Surrogate-model predictions (not calculations).

| Compound | Symmetry | Functional | Unscreened free-electron (Drude) plasma energy [eV] |
|---|---|---|---|
| Mg$_3$RhIr$_2$Ga$_3$ | P$\bar{6}$2m | ML-DFT (r2SCAN) | 5.04 |
| HfNb$_2$Au$_6$ | R$\bar{3}$m | ML-DFT (r2SCAN) | 3.43 |
| C2 Dy1 Mg1 | Amm2 | ML-DFT (r2SCAN) | 3.66 |
| Cu3GeTe4 | Fddd | ML-DFT (r2SCAN) | 2.80 |